# Estimates from a network trained on simulations for known or invented materials

| Crystal | Theory | Interface dipole [eV] |
|---|---|---|
| Pca21 CoAsS(010) covered by Cmcm KCuO2(010) | ML-r2SCAN+rVV10 | -1.71 |
| Fd-3m Ge(110) covered by Fm-3m Th(111), fit 3 | ML-r2SCAN+rVV10 | -1.05 |